Estimated by a model fitted to DFT

- P-6m2 MoC(10-10) on Fm-3m Al(100): ML-estimated r2SCAN+rVV10 ideal work of separation 4.35 J/m^2
- C2/m MgV2O6(001) on P-6m2 GaSe(0001): ML-estimated r2SCAN+rVV10 ideal work of separation 0.25 J/m^2
- Pd₁₆S₇(110) (I-43m) grown on RbSmS₂(10-14) (R-3m): ML-estimated r2SCAN+rVV10 (remark: this method failed a lab check: work of separation) ideal work of separation 1.22 J/m^2
- I41md NbAs(101) on R-3m KTbS2(0001): ML-estimated r2SCAN+rVV10 (remark: this method failed a lab check: work of separation) ideal work of separation 0.32 J/m^2
- Ni₃Si(110) (Pm-3m) grown on CuAl₂(110) (I4/mcm): ML-estimated r2SCAN+rVV10 ideal work of separation 4.51 J/m^2
- P4/nmm NdOBr(001) on P63mc CdS(10-10): ML-estimated r2SCAN+rVV10 ideal work of separation 0.28 J/m^2
- Ta(110) on CaTiO3(100) (orthorhombic perovskite structure): ML-estimated r2SCAN+rVV10 (remark: this method failed a lab check: a work of adhesion's change between two substrates) ideal work of separation 2.12 J/m^2
- Fd-3m NdPt2(111) on Pm-3m ErMg(110): ML-estimated r2SCAN+rVV10 ideal work of separation 2.93 J/m^2
- Fm-3m Al(111) on R-3m Bi2Te2S(0001): ML-estimated r2SCAN+rVV10 (remark: this method failed a lab check: work of separation) ideal work of separation 0.44 J/m^2
- TaS₂(0001) (P6₃/mmc) grown on W₂C(010) (Pbcn): ML-estimated r2SCAN+rVV10 ideal work of separation 2.3 J/m^2
- LaScO₃(100) (Pnma) grown on BAs(110) (F-43m): ML-estimated r2SCAN+rVV10 ideal work of separation 1.29 J/m^2
- Ti₂O₃(11-20) (R-3c) grown on PbTe(100) (Fm-3m): ML-estimated r2SCAN+rVV10 (remark: this method failed a lab check: work of separation) ideal work of separation 0.71 J/m^2